Read every value below as a machine-learned estimate of what the stated method would give, not as a calculation or measurement. Some random noise has been added.

For a chlorine interstitial complexed with a ruthenium interstitial (Cl$_{\mathrm{i}}$–Ru$_{\mathrm{i}}$) in bromellite (BeO), the complex binding energy (neutral defects, isolated defects minus complex) expected from ML-DFT-HSE06 is 4.7 eV.
The ML-DFT-HSE06 functional places the neutral complex binding energy for ML MoSe2 with silicon substituting for Se sitting right next to a single tantalum atom replacing Mo at about 0.64 eV.
The ML-DFT-HSE06 number for the E_bind for neutral pair from neutral constituents (> 0 is attractive) of an As-on-O substitution adjacent to a C-on-Zr substitution in baddeleyite (zirconia) is 1.3 eV.
This section concerns an extra palladium atom on the monolayer immediately neighbouring oxygen at a site normally held by Se in ML WSe2, whose binding energy (drop in energy from two distant neutral defects to one neutral pair) in ML-DFT-HSE06 is 0.9 eV.
The short answer is that the ML-DFT-HSE06 binding energy (positive if they attract) (between neutral defects) for the In–vacancy complex (InMg–VMg) in MgO is 5.1 eV.
For a missing Zn atom paired with Ag on the Zn site in zinc blende ZnS, ML-DFT-HSE06 gives the binding energy (positive if they attract) (between neutral defects) as 0.0 eV.
The E_b (neutral pair from neutral constituents, energy released on pairing) that ML-DFT-HSE06 assigns to Cu on Zr's site next to Re on Zr's site in ZrSiO4 (I41/amd) is about 2.46 eV.
ML-DFT-HSE06 puts the Eb (> 0 is attractive) for neutral defects for a vacancy of In next to Ba on In's site in zinc-blende InP (F-43m) at 1.1 eV.
ML-DFT-HSE06 predicts the binding energy of the complex (neutral pair from neutral constituents, energy released on pairing) for a defect pair of a vanadium interstitial defect and O-site S in cubic scandium sesquioxide (Ia-3, no. 206) to be 0.4 eV.
Turning to O on Se's site next to S on Se's site in 2H-WSe2 (P63/mmc), the ML-DFT-HSE06 binding energy (positive if they attract) (between neutral defects) amounts to 0.2 eV.
The ML-DFT-HSE06 number for the binding energy (positive if they attract) (between neutral defects) of Mo on B's site next to Mo on B's site in h-BN (P63/mmc) is 2.14 eV.
In the ML-DFT-HSE06 description of the complex formed by Ru at the Ce position and Ge at the Ce position in ceria (CeO2) (Fm-3m, cubic), the binding energy (positive if they attract) (between neutral defects) is 0.32 eV.
The ML-DFT-HSE06 result for the association energy (positive = bound) for neutral pair from neutral constituents of the S–Ag complex (S_O–Agᵢ) in magnesium oxide MgO is about 0.53 eV.
For a system consisting of the chromium-selenium pair (Cr_Ga–Se_As) in GaAs, the ML-DFT-HSE06 binding energy (positive if they attract) (between neutral defects) is 0.51 eV.
Turning to one hydrogen atom adsorbed on the sheet immediately neighbouring an added silver atom on top of the layer in ML MoSe2 (remark: all defects neutral), the ML-DFT-HSE06 defect-defect binding energy amounts to 1.3 eV.
ML-DFT-HSE06 binding energy Eb for neutral pair from neutral constituents (positive means attraction) for H on Se's site next to interstitial Ru in 2H-WSe2 (P63/mmc): 2.2 eV.
In ML-DFT-HSE06, the binding energy Eb for neutral pair from neutral constituents (energy released on pairing) associated with the complex formed by a C-site vacancy and Ni in an interstitial position in 4H-carborundum is about 4.0 eV.
